compound; symmetry; method; predicted energy band gap [eV]
BaSr2Be4Si4B4O21; Pmn21; ML-HSE06 hybrid DFT; 7.89